Estimates for ideal, clean interfaces

a film of cubic Ir(111) on NiAs-type RhTe(10-10) was studied in surrogate r2SCAN+rVV10, where its work of separation per unit area equals 2.29 J m-2. Cmcm TaB(010) on Fddd Sc2S3(001) was studied in surrogate r2SCAN+rVV10 (remark: this method failed a lab check: work of separation), where its work of separation per unit area equals 2.12 J m-2. a film of orthorhombic CoB(110) on monoclinic CoGe(110) was studied in surrogate r2SCAN+rVV10, where its work of separation per unit area equals 4.32 J m-2. Within surrogate r2SCAN+rVV10, Fm-3m NaCl(110) on Cmcm InI(001) is found to have a work of separation per unit area of 0.29 J m-2. Within surrogate r2SCAN+rVV10, VSi-terminated V3Si(001) covered by TiAl(101) (remark: this method has passed no lab check, and failed one on pairs that react) is found to have an interface separation energy of 4.18 J m-2. Within surrogate r2SCAN+rVV10, a film of orthorhombic YSi(010) on B3 BeTe(110) (remark: this method failed a lab check: work of separation) is found to have a work of separation per unit area of 0.87 J m-2. Within surrogate r2SCAN+rVV10, P6/mmm SrPd5(0001) on Im-3m Mo(100) is found to have a work of separation per unit area of 4.58 J m-2. a film of hexagonal MoC(10-11) on hexagonal CdSe(0001)B was studied in surrogate r2SCAN+rVV10 (remark: this method failed a lab check: work of separation), where its work of separation per unit area equals 1.99 J m-2. Within surrogate r2SCAN+rVV10, a film of hexagonal Pt2Ge(11-21) on hexagonal V2AlC(0001) is found to have a work of separation per unit area of 4.83 J m-2. Within surrogate r2SCAN+rVV10, a film of cubic TiPtGe(100) on monoclinic BaBiO3(111) is found to have a work of separation per unit area of 2.83 J m-2. a film of α-Ga(001) on cubic Ge(110) was studied in surrogate r2SCAN+rVV10 (remark: this method failed a lab check: work of separation), where its work of separation per unit area equals 1.46 J m-2. P4/nmm SnO(001) on I-42d CaGeN2(001) was studied in surrogate r2SCAN+rVV10, where its work of separation per unit area equals 0.8 J m-2. Pm-3m CuAu3(110) on F-43m AlP(110) was studied in surrogate r2SCAN+rVV10 (remark: this method failed a lab check: work of separation), where its work of separation per unit area equals 1.86 J m-2. Within surrogate r2SCAN+rVV10, a film of t-ZrO2(001) on trigonal SrMg2N2(10-11) is found to have a work of separation per unit area of 1.14 J m-2. Within surrogate r2SCAN+rVV10, a film of D03-ordered Fe3Al(110) on α-Al(100) is found to have a work of separation per unit area of 3.24 J m-2. a film of CaF2-type NiSi2(111) on GaSe(0001) [P63/mmc] was studied in surrogate r2SCAN+rVV10 (remark: this method failed a lab check: work of separation), where its work of separation per unit area equals 0.33 J m-2.